| compound | symmetry | case | theory | remark | result |
|---|---|---|---|---|---|
| Tm7AlSnPb7O28 | P-1 | - | ML-DFT-r2SCAN | 4f levels left out | predicted E_gap 1.52 eV |
| ZrHf4Sb (zirconium hafnium antimonide) | C2/c | (100) surface plane | ML-RPBE | - | adsorption energy of atomic oxygen at the GGA-RPBE level -3.25 eV |
| Rb6HfGe2Se6O3 | C2/m | - | ML-r²SCAN+rVV10 | - | predicted E_gap 2.50 eV |
| CuInGa4Se8 (copper indium gallium selenide) | P-42m | - | ML-DFT-HSE06 | - | ε_inf 7.02 |